Approximate values: calculated results with some random noise added.

The predicted change in the band offsets of In0.5Al0.5As relative to InP for Al- or In-site B at the In0.5Al0.5As-on-InP(001) interface (0.72×10¹⁴ atoms/cm²), using approximate r2SCAN, is 0.02 eV.
With exchange and correlation described by approximate HSE06, the change in the band offsets of In0.5Al0.5As relative to In0.5Ga0.5As for phosphorus substituted for arsenic at the interface of In0.5Al0.5As grown on In0.5Ga0.5As(001) (1.44×10¹⁴ atoms/cm²) is about 0.0 eV.
The value we adopt for the approximate HSE06 change in the band offsets of In0.25Ga0.75As relative to GaAs of Al in place of Ga or In at the interface of In0.25Ga0.75As on GaAs(001) (1.56×10¹⁴ per cm²) is 0.00 eV.
The predicted change in the band offsets of Al0.25Ga0.75N relative to GaN for antimony substituted for nitrogen at the interface of Al0.25Ga0.75N grown on GaN(0001) (0.71×10¹⁴ atoms/cm²), using approximate r2SCAN, is about -0.03 eV.
